Machine-learning estimates, not calculations

ML-estimated HSE06 gives the As_Hf-W_Hf pair in monoclinic HfO2 (P21/c) a binding energy (positive if they attract) (As_Hf(-3) + W_Hf(0) → As_Hf–W_Hf(-3)) of 0.4 eV. ML-predicted HSE06 gives a complex of Cl substituting for Se and P in place of one Se atom in zinc-blende ZnSe a stabilization energy of the pair in Cl_Se(+1) + P_Se(-1) → Cl_Se–P_Se(0) of 0.48 eV. ML-estimated HSE06 gives interstitial Cr next to interstitial K in α-quartz SiO2 (P3221) a binding energy with pair and constituents neutral of 2.15 eV. ML-estimated HSE06 predicts that Be on Al's site next to interstitial Cl in cubic AlAs has a complex binding energy, Be_Al(-1) + Cl_i(+1) → Be_Al–Cl_i(0) of 0.92 eV. ML-estimated HSE06 predicts that the O interstitial next to the Ga vacancy in β-Ga2O3 has a defect-pair binding energy for v_Ga(-3) + O_i(0) → v_Ga–O_i(-3) of 0.78 eV. estimated HSE06 gives the Nb_Ga-N_i pair in wurtzite GaN (P63mc) a binding energy of the pair in charge state +2 of 0.88 eV. ML-HSE06 predicts that Be on Zn's site next to interstitial Na in zinc-blende ZnS (F-43m) has a E_B (neutral) of 0.12 eV. surrogate HSE06 predicts that a nearest-neighbor pair of Re substituting for Zn and P replacing a Te atom in ZnTe (F-43m) has a binding energy (positive if they attract) (P_Te(-1) + Re_Zn(+1) → P_Te–Re_Zn(0)) of 0.64 eV. ML-estimated DFT-HSE06 gives a vanadium interstitial defect paired with substitutional In in Ge an association energy ((In_Ge-vanadium_i)× from In_Ge′ + vanadium_i•, isolated defects minus complex) of 0.54 eV. surrogate HSE06 predicts that the C_Si-Y_Si complex in beta-Si3N4 (P63/m) has an energy gain upon C_Si(-2) + Y_Si(-1) → C_Si–Y_Si(-3) of 0.24 eV. ML-HSE06 gives the nearest-neighbour pair of one O atom in an interstitial position and Sn substituting for C in diamond a pair binding energy at total charge 0 of 0.55 eV. ML-predicted HSE06 gives the Na_Zr-Ta_Hf complex in Hf0.5Zr0.5O2 in hafnia's polar orthorhombic form, with Hf and Zr in alternate (001) planes a binding energy (positive if they attract) (Na_Zr(-3) + Ta_Hf(-1) → Na_Zr–Ta_Hf(-4)) of -0.2 eV. ML-predicted HSE06 gives the Nb_Be-Se_O pair in wurtzite BeO a fixed-charge binding energy for Nb_Be(+2) + Se_O(0) → Nb_Be–Se_O(+2) of 0.9 eV. ML-HSE06 gives a nearest-neighbor pair of substitutional Mg on the Hf sublattice and F at an O site in hafnon (HfSiO4) a binding energy (positive if they attract) (Fermi level at the conduction band's bottom) of -0.52 eV. ML-estimated HSE06 predicts that the first-neighbour pair formed by substitutional Mn on the Y site and a vacancy left by a missing Y atom in bixbyite Y2O3 has an energy gain upon Mn_Y(+1) + v_Y(-2) → Mn_Y–v_Y(-1) of 1.48 eV. estimated HSE06 gives a C_N substitution next to K substituting for Al in wurtzite AlN a reaction energy gain for C_N(+1) + K_Al(+1) → C_N–K_Al(+2) of 3.62 eV.